Estimates, from a fitted model

For each compound: ML-estimated P-wave velocity [m/s]; ML-estimated hardness [GPa]
Zr$_{1.12}$Rh$_{0.735}$Ir$_{0.245}$Sb$_{0.9}$ (F$\bar{4}$3m) | 4977, 7.9
SrTe2 | 3437, 1.7
MgCO$_{2}$ (Pna2$_{1}$) | 7615, 5.8
NiTa3Se6 (P6322) | 3836, 4.5
LiBiSeO | 3521, 1.5
Ti$_{1.12}$Pt$_{0.98}$Sb$_{0.54}$As$_{0.36}$ | 4541, 5.8
MnTa$_{3}$S$_{6}$ (P6$_{3}$22) | 4494, 6.0
Zr$_{3}$InPC | 6069, 4.8
Ba$_{0.92}$Ni$_{4}$Sb$_{5.69}$Sn$_{6.31}$ (Im$\bar{3}$) | 4305, 4.9
Ba$_{3}$AsAl$_{2}$N$_{9}$ | 5522, 7.2
Ba$_{0.92}$Pd$_{4}$Sb$_{8.9}$Sn$_{3.1}$ | 3868, 4.1
Be$_{2}$SnSe$_{4}$ | 4017, 3.2
NaMnCd$_{3}$P$_{3}$ | 4203, 2.9
Cu3Ti | 5177, 4.1
TaYZn2N4 (Pmn21) | 5609, 9
CuZn(GeO$_{3}$)$_{2}$ | 5794, 8
Na$_{2}$CuCr(PO$_{4}$)$_{2}$ | 5655, 6.0
Rb$_{1.9}$K$_{0.1}$C$_{2}$O$_{4}$ | 3701, 1.8
Eu$_{2}$Ge$_{5}$Pt$_{3}$ | 3821, 4.3
EuAgS$_{2}$ | 3793, 1.6
Li3SbSe4 | 3185, 1.4
Zn$_{3}$Bi$_{2}$ | 2872, 1.0
ZrSnSb$_{2}$ | 4141, 2.9
LuRhC | 4884, 7.5
Zn4Bi3 | 2906, 1.3
Be$_{3}$Bi$_{2}$ | 3659, 2.1
Zn$_{3}$(SnSe)$_{2}$ | 3689, 1.9